Estimates, from a fitted model

# ML-estimated band gap E_g [eV]; ML-estimated average atomic volume [Å³]; ML-estimated enthalpy of formation [eV/atom]
BiK9S6 | 1.96 31.0 -1.19
Li0.25AlAg0.75S2 | 3.30 20.7 -1.07
Ca0.5Sr0.5Mg2N2 | 2.96 13.84 -0.96
orthorhombic BiBaAuO2 (No. 63) | 1.93 21.2 -1.54
Nb2SrTeO8 | 3.49 14.32 -2.57
HoLiO2 | 6.10 12.88 -3.24
NdRbBr4 | 4.71 35.5 -2.18
CdZn3Sb6Se13 | 1.17 26.3 -0.41
Cs2AgY0.9Gd0.1Cl6 | 5.00 30.7 -2.21
triclinic Sm3NdSe0.1S2.9O3 (No. 2) | 2.77 19.10 -3.23
RbSeF5 | 5.76 17.52 -2.18
Y4SrSe7 | 2.03 26.2 -2.17
BaTmCuSe3 | 1.99 25.2 -1.78
Cd0.4Zn0.6Se | 2.18 24.8 -0.80
CuAuSCl2 | 1.63 21.8 -0.41
cubic K2NaBi0.22Sb0.78Br6 (No. 225) | 2.28 34.7 -1.39
Zn0.365Cd0.135Al2.25Ag0.25S4 | 3.42 20.5 -1.24
InAgRb2F6 | 4.64 17.57 -2.56
MnAgBO4 | 1.65 10.82 -1.77
Nd3PrSe3O4 | 1.86 19.95 -2.99
monoclinic Cd2Ge2AsP3 (No. 5) | 1.50 22.8 -0.17
BeCrSb3O7 | 2.39 13.98 -1.90
sphalerite-type copper monofluoride | 2.54 13.46 -1.19
TlLaSiSe4 | 2.29 28.1 -1.19